Properties predicted by machine learning for real and hypothetical materials (not simulated directly):

CuFeGdO6Pb [Pc, no. 7] | ML-r2SCAN+U | me*: 0.78 m_0
CaTbIn2SnPd4 [P4mm] | ML-DFT (r2SCAN) | G-modulus: 27.3 GPa